Approximate values: calculated results with some random noise added.

Evaluating the metastable transition level below conduction band (+1/0) for a defect pair of Cl at the O position and Sr at the Zr position (Cl(O)–Sr(Zr)) in monoclinic zirconium oxide (remark: Cl_O–Sr_Zr(+1) has rearranged away from the named sites; the host may rearrange around Cl_O–Sr_Zr(+1)) with approximate hybrid DFT (HSE06) gives 3.92 eV.
When the GeSe/Sb2Te2Se vdW heterojunction is treated with approximate r2SCAN+rVV10 with HSE06 band edges, the electron barrier from the lower sheet into the upper is 1.8 eV.
Going by approximate r2SCAN+rVV10 with HSE06 band edges, the conduction offset (film less substrate) for hexagonal SrIn2P2(10-10)/cubic GeTe(110) should be about 1.28 eV.
Within approximate hybrid DFT (HSE06), the transition level below conduction band (+2/+1) for Te on Si's site next to interstitial O in diamond cubic Si (Fd-3m) comes to about 0.77 eV.
For hexagonal Be(0001)/cubic SrTiO3(110) (remark: this method failed a lab check: a barrier's change between two metals on one substrate), we find the approximate r2SCAN+rVV10 with HSE06 band edges electron barrier to be 0.1 eV.
